| Formula | Symmetry | Case | Method | Remark | Result |
|---|---|---|---|---|---|
| Li2BeSiS4 | Pmn21 | (010) surface | ML-r2SCAN+rVV10 | - | E_vac − E_VBM 5.98 eV |
| GeSiSe3 | P21/c | - | ML-r2SCAN+rVV10 | - | m_h 1.14 m0 |
| Cu2ZnSnS4 | Pmn21 | - | ML-r2SCAN | - | α_V/3 at 300 K 9.9 ppm/K |
| In0.5625Al0.4375P/In0.375Al0.5625Ga0.0625As on GaP(001) | - | - | ML-HSE06 with spin–orbit coupling | this method failed a lab check | VBM of In0.5625Al0.4375P relative to In0.375Al0.5625Ga0.0625As -0.57 eV |
| In6Ga6Cu2Ni2PdRh | P4mm | Cu_Pd + Pd_Cu antisite pair, charge: 0 | ML-r2SCAN | - | energy cost of swapping two nearby atoms 0.00 eV |
| CsRb3Cr3VCl12 | Fmmm | - | ML-r2SCAN+rVV10 | - | m_h 5.6 m0 |
| Ti3ZnSi24Mo8 | P-3m1 | - | ML-r2SCAN | - | predicted bandgap 0.00 eV |
| Ca (001) coating on NbN (110) | - | - | ML-r2SCAN+rVV10 | this method failed a lab check | interfacial cleavage energy 2.40 J/m² |
| Y4GaSbTe2 | P2/m | - | ML-r2SCAN+rVV10 | - | predicted bandgap 0.00 eV |
| Ra2LaRuO6 (111) surface | Fm-3m | - | ML-r2SCAN | - | surface energy 1.25 J/m² |
| amorphous AlHfOxNy (Al:Hf = 73:27, O:N = 39:61) | - | - | ML-r2SCAN+rVV10 | a learned potential made the glass | formation energy per atom -2.15 eV per atom |
| EuGa2O4 | P21 | - | ML-r2SCAN+rVV10 | without LO-TO splitting | highest-frequency Γ mode without LO–TO splitting 754 cm⁻¹ |